According to ML-r²SCAN+rVV10, C10H12IN3O (No. 2) has a hole mass of 7 m_e.
According to ML-r²SCAN+rVV10, RbSnS4 (No. 14) has a hole mass of 2.7 m_e.
At the ML-r²SCAN+rVV10 level, ZnCaS2 (No. 129) shows a hole mass of 0.9 m_e.
According to ML-DFT-r2SCAN, CsMgGaF6 (Imma) has a hole mass of 9 m_e.
At the ML-r²SCAN+rVV10 level, CrSe3 (No. 14) shows a hole mass of 1.9 m_e.
According to ML-r²SCAN+rVV10, MnVSiO4 (No. 74) has a hole mass of 5 m_e.
According to ML-r²SCAN+rVV10, Y2Te2S (No. 71) has a hole mass of 0.4 m_e.
According to ML-DFT-r2SCAN, K3Mo2O6F3 (No. 194) has a hole mass of 5 m_e.
According to ML-DFT-r2SCAN, CuAlIO6 (No. 5) has a hole mass of 7 m_e.
According to ML-r²SCAN+rVV10, LiAgSeCl6 (P-31c) has a hole mass of 2.1 m_e.
At the ML-r²SCAN+rVV10 level, C12H11CdN9O3 (C2) shows a hole mass of 10 m_e.
According to ML-r²SCAN+rVV10, Rb2(OH)I (No. 11) has a hole mass of 5 m_e.